crystal & space group & system & functional & valence band maximum below the vacuum level [eV] \\
\hline
KCN (potassium cyanide) & #9 & (010) face, from the bulk band edges & ML-r2SCAN & 6.21 \\
Ba$_2$Mg$_9$Zr$_3$ScClO$_{18}$ & #1 & (10$\bar{1}$) face, from the bulk band edges & ML-HSE06 & 5.95 \\
GeFe$_3$O$_5$ & #63 & (011) face, from the bulk band edges & ML-HSE06 & 5.25 \\
PbY(BO$_3$)F$_2$ & #176 & (10$\bar{1}$0) face, from the bulk band edges & ML-HSE06 & 7.33 \\